ML-HSE gives C10H10Cl2HgN6O2 [P-1] an estimated least direct gap with spin-orbit coupling of 3.4 eV.

ML-r²SCAN predicts that Ge3Bi8O19 [#36] has a zero point energy of 57 meV/atom.

ML-r²SCAN predicts that InZrRh2 [#194] has an absorption of a small sphere in water (700 to 1350 nm) of 6.3 μm²/μm³.

ML-r²SCAN+rVV10 gives Cu2AlGeTe4 [I-42m] an interband ε2 (1.25 eV) of 5.4.

ML-HSE gives AlPt3O3F3 [#146] a reflectance below the gap of 0.15.

ML-r²SCAN+rVV10 predicts that the face-centered cubic Pt(111)/tetragonal TaP(001) interface has a shortest distance across of 2.6 Å.

ML-r²SCAN+rVV10 shifted to the HSE06 gap predicts that K8H3I4Cl [R-3m] has a direct absorption at 589 nm of 0 per μm.

ML-r²SCAN+rVV10 gives MoW7S16 [#187] (temperature: 300 K) an isochoric heat capacity of 1.9 MJ/(m³ K).

ML-r²SCAN predicts that TiRe2Si2 [I4/mmm] has a least unscreened plasma energy over polarisations of 3.5 eV.

ML-r²SCAN predicts that TcYSr [#12] has an interband ε2 (3 eV) of 10.

ML-r²SCAN gives Hf4Si2B3Rh10 [P4/nmm] (remark: probably metallic, and in good metals electrons carry most of the heat) a minimum lattice thermal conductivity of 1.2 W/(m K).

ML-r²SCAN gives MnAgS4 [#14] a resistivity times mean free path of 41 ×10⁻¹⁶ Ω m².